Machine-learning estimates, not calculations

4H-SiC in P63mc, Al on C's site next to interstitial O by estimated HSE06 => binding energy of the neutral pair 1.35 eV
ZrSiO4 in I41/amd, substitutional titanium on the silicon sublattice paired with substitutional tungsten on the silicon sublattice by ML-predicted HSE06 => neutral complex dissociation energy 0.2 eV
CuAu-I ordered InGaAs2 in P-4m2, Mg substituting for Ga next to S replacing an As atom, an ordered alloy by ML-HSE06 => association energy for Mg_Ga(-1) + S_As(+1) → Mg_Ga–S_As(0) 0.73 eV
bixbyite Y2O3, nearest-neighbour pair of an interstitial Cu atom and Ni at an interstitial site by estimated HSE06 => binding energy for E_F pinned at the conduction band's bottom 0.24 eV